Within ML-r2SCAN+rVV10, the FeB-type TiSi(001)–Ni(111) interface (remark: this method failed a lab check) is found to have an interfacial cleavage energy of 4.0 J/m².
the C40-type TaSi₂(112̄1)–W(110) interface was studied in ML-r2SCAN+rVV10 (remark: this method failed a lab check), where its interfacial cleavage energy equals 4.8 J/m².
the CrB-type NbB(010)–Fe(110) interface was studied in ML-r2SCAN+rVV10 (remark: this method failed a lab check), where its interfacial cleavage energy equals 4.5 J/m².
the orthorhombic perovskite-type CaZrO₃(001)–Cu₃Au(111) interface was studied in ML-r2SCAN+rVV10 (remark: this method failed a lab check), where its interfacial cleavage energy equals 1.0 J/m².
the scheelite-type CaMoO₄(112)–Ir(111) interface was studied in ML-r2SCAN+rVV10 (remark: this method failed a lab check), where its interfacial cleavage energy equals 0.8 J/m².
CuPd(110) on LaPO4(010) (monazite structure) was studied in ML-r2SCAN+rVV10 (remark: this method failed a lab check), where its interfacial cleavage energy equals 0.7 J/m².
Within ML-r2SCAN+rVV10, the ζ-Fe2N-type V₂C(111)–Rh(001) interface (remark: this method failed a lab check) is found to have an interfacial cleavage energy of 4.9 J/m².
Within ML-r2SCAN+rVV10, Ta(110) on PtSi(210) (MnP structure) (remark: this method failed a lab check) is found to have an interfacial cleavage energy of 3.9 J/m².
Within ML-r2SCAN+rVV10, the ilmenite-type ZnTiO₃(0001)–Cu(001) interface (remark: this method failed a lab check) is found to have an interfacial cleavage energy of 1.2 J/m².
the fluorite-type BaF₂(110)–Al(001) interface was studied in ML-r2SCAN+rVV10 (remark: this method failed a lab check), where its interfacial cleavage energy equals 0.4 J/m².
the Ga₂O₃(011̄2) (corundum type)–Co(0001) interface was studied in ML-r2SCAN+rVV10 (remark: this method failed a lab check), where its interfacial cleavage energy equals 1.8 J/m².
Within ML-r2SCAN+rVV10, the SiC(101̄0) (4H type)–CuZn(110) interface (remark: this method failed a lab check) is found to have an interfacial cleavage energy of 2.7 J/m².
Within ML-r2SCAN+rVV10, the Ga₂O₃(0001) (corundum type)–RuAl(110) interface (remark: this method failed a lab check) is found to have an interfacial cleavage energy of 1.5 J/m².
Within ML-r2SCAN+rVV10, the δ-MoN-type MoN(101̄1)–Pt(001) interface (remark: this method failed a lab check) is found to have an interfacial cleavage energy of 4.0 J/m².
Within ML-r2SCAN+rVV10, Pb(001) on LiCl(110) (rock salt structure) (remark: this method failed a lab check) is found to have an interfacial cleavage energy of 0.3 J/m².
the zircon-type ZrSiO₄(101)–Os(0001) interface was studied in ML-r2SCAN+rVV10 (remark: this method failed a lab check), where its interfacial cleavage energy equals 1.2 J/m².
Ga(010) on Hf-ended SrHfO3(010) (orthorhombic perovskite structure) was studied in ML-r2SCAN+rVV10 (remark: this method failed a lab check), where its interfacial cleavage energy equals 1.0 J/m².
Within ML-r2SCAN+rVV10, the Sr-terminated cubic perovskite-type SrVO₃(001)–Sr(111) interface (remark: this method failed a lab check) is found to have an interfacial cleavage energy of 1.1 J/m².
Within ML-r2SCAN+rVV10, Cu(001) on Mo2C(101) (ζ-Fe2N structure) (remark: this method failed a lab check) is found to have an interfacial cleavage energy of 3.4 J/m².
the spinel-type MgGa₂O₄(001)–CuZn(110) interface was studied in ML-r2SCAN+rVV10 (remark: this method failed a lab check), where its interfacial cleavage energy equals 0.7 J/m².
Within ML-r2SCAN+rVV10, NiAl(110) on TiO2(101) (rutile structure) (remark: this method failed a lab check) is found to have an interfacial cleavage energy of 1.2 J/m².
Within ML-r2SCAN+rVV10, the SiC(112̄0) (4H type)–W(110) interface (remark: this method failed a lab check) is found to have an interfacial cleavage energy of 4.0 J/m².
Within ML-r2SCAN+rVV10, the lithium niobate-type LiTaO₃(101̄0)–Bi(0001) interface (remark: this method failed a lab check) is found to have an interfacial cleavage energy of 0.3 J/m².
Within ML-r2SCAN+rVV10, Ca(111) on SrHfO3(001) (orthorhombic perovskite structure) (remark: this method failed a lab check) is found to have an interfacial cleavage energy of 1.3 J/m².
Sr(111) on SrVO3(110) (cubic perovskite structure) was studied in ML-r2SCAN+rVV10 (remark: this method failed a lab check), where its interfacial cleavage energy equals 1.8 J/m².
Within ML-r2SCAN+rVV10, the BaO-terminated cubic perovskite-type BaTiO₃(001)–Cd(0001) interface (remark: this method failed a lab check) is found to have an interfacial cleavage energy of 0.5 J/m².
Within ML-r2SCAN+rVV10, the rutile-type SnO₂(100)–Tl(0001) interface (remark: this method failed a lab check) is found to have an interfacial cleavage energy of 0.8 J/m².
the MnP-type IrSi(010)–Mo(110) interface was studied in ML-r2SCAN+rVV10 (remark: this method failed a lab check), where its interfacial cleavage energy equals 4.8 J/m².
Within ML-r2SCAN+rVV10, the niobium monoxide-type NbO(110)–Ta(110) interface (remark: this method failed a lab check) is found to have an interfacial cleavage energy of 3.9 J/m².
Within ML-r2SCAN+rVV10, the Al-terminated 211 MAX-type Ti₂AlN(0001)–CuAu(101) interface (remark: this method failed a lab check) is found to have an interfacial cleavage energy of 3.1 J/m².
the CrB-type NbB(111)–Hf(0001) interface was studied in ML-r2SCAN+rVV10 (remark: this method failed a lab check), where its interfacial cleavage energy equals 4.5 J/m².
Within ML-r2SCAN+rVV10, the Si-terminated X1 oxyorthosilicate-type La₂SiO₅(010)–Ru(0001) interface (remark: this method failed a lab check) is found to have an interfacial cleavage energy of 1.1 J/m².